Surrogate-model predictions

Formula; Symmetry; Case; Theory; Remark; Result
CdTe; F-43m; Si hopping via vacancies, zinc-blende, on Cd's site, paired with a vacancy of Cd, charge -2; estimated HSE06; -; migration enthalpy 1.74 eV
monoclinic ZrO2; -; Fe on the Zr site paired with a Zr vacancy carrying total charge -5; estimated r2SCAN; -; migration enthalpy 2.47 eV
θ-Al2O3; C2/m; Y at an Al site paired with a C atom at an interstitial site; estimated HSE06; shallow levels aren't counted; ε(0/-1) − E_V 4.64 eV
fluorite CaF2; -; carbon in place of one calcium atom paired with a S_F substitution; ML-predicted HSE06; shallow levels aren't counted; -4/-5 level, VBM-referenced 8.67 eV